A fitted model's guesses for real and hypothetical materials

| compound | space group | system | functional | remark | result |
|---|---|---|---|---|---|
| WCu2O4 | P-1, No. 2 | (001) surface, from the bulk band edges | ML-DFT-r2SCAN | - | electron affinity 4.26 eV |
| LiDyTe2 | R-3m | Dy on Li's site, in the growth that favours it most | ML-r²SCAN+rVV10 with HSE06 band edges | further charges may be stable | formation energy with Fermi level at valence band top (charge +2) -2.44 eV |
| IrNi5Sb2 | Immm | - | ML-DFT-r2SCAN | - | formation energy with spin-orbit coupling -0.02 eV/atom |
| NbAlB3Rh3O12 | C2, No. 5 | - | ML-r²SCAN+U shifted to the HSE06 gap | - | refractive index at long wavelengths 2.35 |
| Ti5Na4O12 | P-3, No. 147 | - | ML-DFT-HSE06 | - | estimated least direct gap 4.55 eV |
| Sc3YO6 | P21/m, No. 11 | - | ML-DFT-r2SCAN | - | birefringence 0.061 |
| Mn3Tl2F8 | P21/c, No. 14 | - | ML-r²SCAN+U | - | vibrational free energy (298 K) -21 meV/atom |
| Zn2CoTa2O8 | C2/c | - | ML-r²SCAN+U shifted to the HSE06 gap | - | Abbe number 31.7 |